Machine-learning estimates, not calculations

Formula  Theory  Remark  Work of separation W_sep [J/m2]
Pm-3m CsHgF3(110) on Pnma Sb2Se3(100)  ML-predicted r2SCAN+rVV10  -  0.42
cubic HgF2(110) on top of tetragonal Rb2HgO2(001)  ML-predicted r2SCAN+rVV10  -  0.53
R-3m Bi4Se3(0001) on P6/mmm ScB2(0001)  ML-predicted r2SCAN+rVV10  -  2.89
Pnma TiB(210) on Im-3m V(100)  ML-predicted r2SCAN+rVV10  -  4.2
Pm-3m LaCd(100) on Pnma SrSnO3(010)  ML-predicted r2SCAN+rVV10  this method failed a lab check: work of separation  3.88
cubic CuAu3(111) on top of hexagonal Ru(10-11)  ML-predicted r2SCAN+rVV10  -  3.56
cubic PtIn2(111) on top of rhombohedral KNdTe2(0001)  ML-predicted r2SCAN+rVV10  this method failed a lab check: work of separation  0.44
hexagonal Ti(0001) on top of orthorhombic ZnSb(010)  ML-predicted r2SCAN+rVV10  this method failed a lab check: work of separation  2.43
cubic LaMg(100) on top of tetragonal BaTiO3(110)  ML-predicted r2SCAN+rVV10  this method failed a lab check: work of separation  1.82
cubic MnS(100) on top of rhombohedral NaRhO2(0001)  ML-predicted r2SCAN+rVV10  -  0.72
orthorhombic Nb2C(100) on top of cubic YZn(100)  ML-predicted r2SCAN+rVV10  -  3.3
cubic Ge(100) on top of tetragonal BaHfN2(001)  ML-predicted r2SCAN+rVV10  -  2.08